| formula | space group | case | method | remark | result |
|---|---|---|---|---|---|
| interface of β-Ga$_{2}$O$_{3}$ with β-Ga$_{0.75}$Al$_{1.25}$O$_{3}$, pseudomorphic on β-AlGaO$_{3}$(001) | - | - | an ML model of a dielectric-dependent hybrid + spin-orbit coupling | this method failed a lab check | E$_{c}$(β-Al$_{1.25}$Ga$_{0.75}$O$_{3}$) - E$_{c}$(β-Ga$_{2}$O$_{3}$) 1.21 eV |
| TlPb2GdSe4 | P2/m | - | ML-hybrid DFT (HSE06) | - | estimated bandgap 1.04 eV |
| Zr2MoAl3 | R-3m | (21-31) surface | ML-RPBE | - | RPBE adsorption energy of H -0.72 eV |
| Hf(0001) deposited on C(111) (diamond structure) | - | - | ML-r2SCAN+rVV10 with HSE06 band edges | - | electron injection barrier 4.00 eV |
| amorphous Si73Ba14Al13 oxide | - | - | ML-r2SCAN+rVV10 | a learned potential made the glass | ρ 2.86 g/cc |
| amorphous 56.7La$_{2}$O$_{3}$–10B$_{2}$O$_{3}$–20HfO$_{2}$–13.3TiO$_{2}$ (mol%) | - | - | ML-r2SCAN with HSE06's shift | a learned potential made the glass; this method failed a lab check | estimated E$_{Tauc}$ 4.81 eV |
| LiH$_{2}$PO$_{4}$ (monolithium phosphate) | Pna2$_{1}$ | - | ML-DFT (r2SCAN) | without LO-TO splitting | highest Γ-point phonon frequency 3104 cm^-1 |
| AgCuSeF | Pccm | - | ML-GW (G0W0 from r2SCAN) | - | estimated bandgap 0.60 eV |
| Li6Mn2ON2S | Pc | (010) surface | ML-DFT (r2SCAN) | - | E$_{vac}$ − E$_{VBM}$ 2.59 eV |
| La6Zn2Al | Immm | - | ML-DFT (r2SCAN) | - | bulk modulus B 35.4 GPa |
| RaS | Fm-3m | (100) surface | ML-DFT (r2SCAN) | - | E$_{vac}$ − E$_{VBM}$ 4.24 eV |
| K in Ru at 600 K | - | - | ML-DFT (r2SCAN) | - | Gibbs energy of GB segregation -1.73 eV |
| Mn$_{3}$B$_{3}$TeRh$_{2}$O$_{15}$ | C222$_{1}$ | - | ML-r2SCAN+U | - | m$_{e}$* 3.5 m_0 |
| KNO3 | P21/m | (110) surface | ML-r2SCAN+rVV10 | - | E$_{vac}$ − E$_{VBM}$ 6.15 eV |
| Zn7Pt(O2)8 | R-3 | (10-11) surface | ML-DFT (r2SCAN) | - | E$_{vac}$ − E$_{VBM}$ 5.69 eV |
| amorphous 63SiO$_{2}$–28.8K$_{2}$O–8.2B$_{2}$O$_{3}$ (mol%) | - | - | ML-r2SCAN+rVV10 | a learned potential made the glass | formation energy E$_{f}$ -2.70 eV atom⁻¹ |